The (Cu_Fe + Fe_Cu) defect complex in Ca2CuZn4Fe in P4/mmm, No. 123 (charge: 0) was studied in ML-r²SCAN, where its total energy change on exchanging the positions of two nearby atoms equals -0.09 eV.

Mg and Zr on each other's sites in Mg3ZrO5 in Cmcm (charge: 0) was studied in ML-r²SCAN, where its total energy change on exchanging the positions of two nearby atoms equals 0.76 eV.

Within ML-r²SCAN, the (Cd_Ba + Ba_Cd) defect complex in CdSr8Ba23O32 in P4/mmm, No. 123 (charge: 0) is found to have a total energy change on exchanging the positions of two nearby atoms of 0.70 eV.

The (Zn_Ag + Ag_Zn) defect complex in Zn3Ag5La2 in Ibam, No. 72 (charge: 0) was studied in ML-r²SCAN, where its total energy change on exchanging the positions of two nearby atoms equals -0.01 eV.

Within ML-r²SCAN, the (Sb_S + S_Sb) defect complex in Bi4Sb2S9 in P2_1/m, No. 11 (charge: 0) is found to have a total energy change on exchanging the positions of two nearby atoms of 2.03 eV.

Within ML-r²SCAN, the (Y_Sb + Sb_Y) defect complex in Y2CaCSb in P4/mmm, No. 123 (charge: 0) is found to have a total energy change on exchanging the positions of two nearby atoms of 4.55 eV.

Within ML-r²SCAN, the (Al_Ni + Ni_Al) defect complex in Ni2Al2Ru3 in Cmmm, No. 65 (charge: 0) is found to have a total energy change on exchanging the positions of two nearby atoms of 0.47 eV.

The (Ga_Mo + Mo_Ga) defect complex in Mo4GaO8 in F-43m, No. 216 (charge: 0) was studied in ML-r²SCAN, where its total energy change on exchanging the positions of two nearby atoms equals 2.44 eV.

Within ML-r²SCAN, the (As_Sb + Sb_As) defect complex in ordered MgSb0.5As1.5 in Cmc2_1, No. 36 (charge: 0) is found to have a total energy change on exchanging the positions of two nearby atoms of 0.37 eV.

The (La_As + As_La) defect complex in Co12La2As7 in P-6, No. 174 (charge: 0) was studied in ML-r²SCAN, where its total energy change on exchanging the positions of two nearby atoms equals 4.07 eV.

The (Ca_Zn + Zn_Ca) defect complex in ZnMg2Ca2 in Cmc2_1, No. 36 (charge: 0) was studied in ML-r²SCAN, where its total energy change on exchanging the positions of two nearby atoms equals 1.36 eV.

Within ML-r2SCAN+rVV10, the (Se_Po + Po_Se) defect complex in Sc3K3Po2Se4 in C2/m, No. 12 (charge: 0) is found to have a total energy change on exchanging the positions of two nearby atoms of -0.15 eV.